Machine-learning estimates, not calculations

| formula | functional | remark | work of separation [J/m²] |
|---|---|---|---|
| BaSnF₆ (101̄0) with a NdGa₂ (0001) overlayer | ML-r2SCAN+rVV10 | this method failed a lab check: work of separation | 2.1 |
| SrF₂ (110) with a KNbO₃ (010) overlayer | ML-r2SCAN+rVV10 | - | 0.87 |
| CuAu (101)/RuB₂ (210) stack | ML-r2SCAN+rVV10 | this method has passed no lab check, and failed one on pairs that react | 2.81 |
| Pm-3m HoRh(110) on I4/mcm Co2B(101) | ML-r2SCAN+rVV10 | - | 3.78 |
| Rh (111) with a CoSn (202̄1) overlayer | ML-r2SCAN+rVV10 | - | 3.79 |
| ilmenite-type CaSnO₃ (101̄4) with a Hf (0001) overlayer | ML-r2SCAN+rVV10 | this method failed a lab check: work of separation | 3.79 |
| ThNi₂ (0001) with a Mo₂C (010) overlayer | ML-r2SCAN+rVV10 | - | 4.68 |
| C2/m CoGe(110) on Fm-3m PaN(100) | ML-r2SCAN+rVV10 | - | 3.1 |
| Ta (110)/Mo₂N (101) stack | ML-r2SCAN+rVV10 | this method has passed no lab check, and failed one on pairs that react | 4.94 |
| PtSe₂ (0001) with a Ni₃Sn₄ (001) overlayer | ML-r2SCAN+rVV10 | - | 0.85 |
| IrSi (011) with an Ag₂F (101̄0) overlayer | ML-r2SCAN+rVV10 | - | 2.49 |
| CuGaTe₂ (110) with a PrOBr (001) overlayer | ML-r2SCAN+rVV10 | - | 0.22 |
| NaCl (100) with an Ag₂O₃ (010) overlayer | ML-r2SCAN+rVV10 | - | 0.69 |
| Na(110) on NbN(001) (rock salt structure) | ML-r2SCAN+rVV10 | this method has passed no lab check, and failed one on pairs that react | 0.76 |
| P4/mbm Ta3B2(100) on P213 PtAl(111) | ML-r2SCAN+rVV10 | - | 4.84 |
| Ta₂B (001) with an Ir₃Si₄ (100) overlayer | ML-r2SCAN+rVV10 | - | 4.33 |
| TiAl(101) on TiSi-ended Ti5Si3(10−11) (Mn5Si3 structure) | ML-r2SCAN+rVV10 | this method has passed no lab check, and failed one on pairs that react | 3.19 |
| BaMoO₄ (101) with an Al (100) overlayer | ML-r2SCAN+rVV10 | this method failed a lab check: work of separation | 0.57 |
| AuSn (101̄0) with a CrB₄ (100) overlayer | ML-r2SCAN+rVV10 | - | 2.82 |
| ZrTe (101̄1) with a Zr (101̄1) overlayer | ML-r2SCAN+rVV10 | - | 2.67 |
| cubic GaN (110) with a BaNb₄O₆ (100) overlayer | ML-r2SCAN+rVV10 | this method failed a lab check: work of separation | 2.1 |
| HfO₂ (010) [Pbca] with an InBO₃ (101̄4) overlayer | ML-r2SCAN+rVV10 | - | 1.92 |
| Al (001)/YTaO₄ (010) stack | ML-r2SCAN+rVV10 | this method failed a lab check: a work of adhesion's change between two substrates | 0.67 |
| Au (111) with a TaIrTe₄ (001) overlayer | ML-r2SCAN+rVV10 | - | 0.81 |
| Fm-3m Pd(110) on Pm-3m MgPd(111) | ML-r2SCAN+rVV10 | - | 3.8 |
| Ce(111) on Nb-ended NbB2(0001) (aluminium diboride structure) | ML-r2SCAN+rVV10 | this method has passed no lab check, and failed one on pairs that react | 3.48 |
| cubic GeTe (111) with a Sb₂Te₂Se (0001) overlayer | ML-r2SCAN+rVV10 | - | 0.45 |
| GaAs (100) with a LaRh₂ (110) overlayer | ML-r2SCAN+rVV10 | this method failed a lab check: work of separation | 2.76 |
| Fm-3m ScSb(100) on Pm-3m ScPt3(111) | ML-r2SCAN+rVV10 | - | 2.39 |
| BaAl₂Te₄ (100) with a LaAsTe (101) overlayer | ML-r2SCAN+rVV10 | - | 0.32 |
| Fm-3m Ir(100) on P63/mmc Ti2AlC(0001) | ML-r2SCAN+rVV10 | - | 6.99 |
| BaBr₂ (100) with a Ca₂Si (001) overlayer | ML-r2SCAN+rVV10 | - | 0.56 |